Estimates for ideal, clean interfaces

sodium hydride (100)/lithium chloride (100); estimated r²SCAN+rVV10; separation work 0.26 J/m^2